Machine-learning estimates, not calculations

| crystal | functional | remark | result |
|---|---|---|---|
| film of Ca(111) [Fm-3m] on TiO(001) [C2/m] | ML-r2SCAN+rVV10 | - | work per unit area to separate the interface into two free surfaces 2.16 J/m^2 |
| film of KMgF₃(100) [Pm-3m] on CdF₂(110) [Fm-3m] | ML-r2SCAN+rVV10 | - | work per unit area to separate the interface into two free surfaces 0.91 J/m^2 |
| film of Gd₂BiO₂(101) [I4/mmm] on YCuS₂(001) [Pnma] | ML-r2SCAN+rVV10 | this method failed a lab check: work of separation | work per unit area to separate the interface into two free surfaces 1.19 J/m^2 |
| AgMg(110) on ThO2(111) (fluorite structure) | ML-r2SCAN+rVV10 | this method failed a lab check: a work of adhesion's change between two substrates | reversible work per unit area to separate the interface into two free surfaces 0.84 J/m^2 |